Crystal; Symmetry; Functional; Result
Sr2(Te2O5)(TeO3); P-1, no. 2; ML-r2SCAN meta-GGA; high-frequency dielectric constant ε∞ 3.47
TiBr2F; Immm; ML-r²SCAN+U and HSE06; high-frequency dielectric constant ε∞ 3.81
Ba3SnSeS3; R3m, no. 160; ML-r2SCAN meta-GGA; electronic contribution to the dielectric constant from r2SCAN 5.78
H7C3N3O3; P21/c, no. 14; ML-r2SCAN meta-GGA; high-frequency dielectric constant ε∞ 2.64
In2(TeO3)3; Pnma, no. 62; ML-r2SCAN meta-GGA; high-frequency dielectric constant ε∞ 4.32
lead carbonate; Im-3m, no. 229; ML-HSE06, on the structure from r²SCAN+rVV10; HSE06 electronic dielectric constant 3.75
CaAl2SnGe2F16; P1, no. 1; ML-HSE06 hybrid DFT; high-frequency dielectric constant ε∞ 2.27
WN2; Pc; ML-HSE06 hybrid DFT; high-frequency dielectric constant ε∞ 11.6
Ca2GaSnBN4; P-1, no. 2; ML-r2SCAN meta-GGA; electronic contribution to the dielectric constant from r2SCAN 5.77
Ca3Rh2O6; R-3, no. 148; ML-HSE06 hybrid DFT; high-frequency dielectric constant ε∞ 4.77
Rb4Sr9MoPb3S17; P21/c, no. 14; ML-HSE06 hybrid DFT; high-frequency dielectric constant ε∞ 5.07
Lu2Zn3S3Cl12; Pm, no. 6; ML-r2SCAN meta-GGA; electronic contribution to the dielectric constant from r2SCAN 3.03
FrReO4; P213, no. 198; ML-PBE0; high-frequency dielectric constant ε∞ 2.34
InGa2AlO6; C2/m, no. 12; ML-r2SCAN meta-GGA; electronic contribution to the dielectric constant from r2SCAN 3.62
ZnInAlTe2Se2; P1; ML-HSE06 hybrid DFT; high-frequency dielectric constant ε∞ 7.01
K2C6O4Br2·2H2O; P21/c, no. 14; ML-r²SCAN and r²SCAN+rVV10; high-frequency dielectric constant ε∞ 3.23
La2OSe2; Cmc21; ML-r2SCAN meta-GGA; high-frequency dielectric constant ε∞ 6.22
NiAlCr4S8; F-43m; ML-r2SCAN meta-GGA; high-frequency dielectric constant ε∞ 9.8
Tl3V5O14; Iba2; ML-r²SCAN+U and HSE06; high-frequency dielectric constant ε∞ 4.63
brownmillerite barium indate; -; ML-HSE06 hybrid DFT; high-frequency dielectric constant ε∞ 3.87
C4H6InCrF5N2; C2/c, no. 15; ML-r²SCAN+rVV10 and HSE06; high-frequency dielectric constant ε∞ 2.46
Fr5HF4; I4/m, no. 87; ML-r2SCAN meta-GGA; electronic contribution to the dielectric constant from r2SCAN 2.60
Sr3Zr2O7; Imm2, no. 44; ML-HSE06 hybrid DFT; high-frequency dielectric constant ε∞ 3.76
Ti9Be2Hg4O24; Immm, no. 71; ML-HSE06 hybrid DFT; high-frequency dielectric constant ε∞ 5.53